Surrogate-model predictions

compound & space group & system & method & result \\
\hline
monoclinic ZrO2 & - & mobile interstitial Sb carrying total charge +1 & estimated r2SCAN & long-range migration barrier 2.3 eV \\
wurtzite GaN & - & -4 state of Ta_Ga with a neighbouring V_Ga & ML-estimated r2SCAN & migration barrier 2.3 eV \\
MgO & - & B_i carrying total charge +1, rock-salt & ML-predicted HSE06 & long-range migration barrier 2.26 eV \\
zinc-blende ZnTe & - & Ge interstitial with charge 0 & surrogate HSE06 & migration enthalpy 0.62 eV \\
polar orthorhombic HfO2 & - & Si on O moving with a neighbouring V_O [-2] & surrogate HSE06 & migration barrier 3.19 eV \\
GaSb & F-43m & Ti_Ga + V_Ga complex with charge 0, zinc-blende & ML-r2SCAN & migration barrier 1.68 eV \\
C & - & interstitially diffusing Te with charge +1, diamond-cubic & ML-predicted r2SCAN & diffusion barrier 5.8 eV \\
rhombohedral LaAlO3 & - & Hf on interstitial sites carrying total charge +4 & ML-HSE06 & hopping barrier for long-range diffusion 3.25 eV \\